crystal & space group & case & method & remark & result \\
\hline
Cd12Ga6Sn5Te12Se16 & No. 66 & T/K = 300 & ML-DFT (r2SCAN) & - & median group velocity of heat-carrying phonons 1.42 km s⁻¹ \\
AsNF2 & No. 71 & - & ML-r2SCAN+rVV10 & - & longitudinal acoustic velocity 3.69 km s⁻¹ \\
Cd2(PO4)I & No. 14 & - & ML-DFT (r2SCAN) & - & highest polar longitudinal optical phonon frequency 1158 cm⁻¹ \\
RbMoO(PO4)F & No. 129 & - & ML-r2SCAN+U & - & maximum integrated spin magnetization within an atomic sphere 0.45 μB \\
CaRhV2 & No. 62 & - & ML-DFT (r2SCAN) & - & highest plasma frequency ωp in any direction 2.13 eV \\
Sb3AuO6 & Cmc21 & - & ML-DFT (r2SCAN) & - & volume 16.6 Å^3/atom \\
Sr4Y6Zr3Pt5O26 & No. 7 & - & ML-r2SCAN and HSE06 & - & highest infrared intensity among the vibrational modes 3017 km/mol \\
Ag2HgSiS4 & No. 121 & - & ML-DFT (r2SCAN) & - & highest transverse thin-film piezoelectric coefficient e31,f 0.60 C m⁻² \\
Al4Hf2Cr3 & No. 164 & - & ML-DFT (r2SCAN) & - & electronic density of states at the Fermi level N(EF) 0.432 per eV per atom \\
Cs2Se5 & No. 19 & - & ML-r2SCAN+rVV10 and r2SCAN & - & maximum e33 over all directions 0.04 C m⁻² \\
glassy yttrium silicon oxide (Si/(Y+Si) = 0.42) & - & - & ML-r2SCAN with HSE06's shift & a learned potential made the glass; this method failed a lab check & n(633 nm) 1.799 \\
Ti2Cu2BiAsO12 & No. 64 & - & ML-DFT (r2SCAN) & - & vibrational contribution to the free energy at 200 K 61.2 meV atom⁻¹ \\
Pnma YScO3(100) on P-4m2 AlInAs2(100) [zincblende (110)] & - & - & ML-r2SCAN+rVV10 with HSE06 band edges & - & conduction band offset ΔEc (positive if lower in AlInAs2) 1.96 eV \\
Rb2ReN3 & Cmcm & - & ML-DD-r2SCANH with spin-orbit coupling & - & difference between the lowest direct and fundamental band gaps (E_dir − Eg) in DD-r2SCANH 0.029 eV \\
NiTi4Te8 & No. 12 & - & ML-r2SCAN+rVV10 & - & magnetic moment per atom 0.001 Bohr magnetons per atom \\
Ba2AgGa & No. 160 & - & ML-r2SCAN+rVV10 & - & total solar absorptance of an opaque surface 41.2 % \\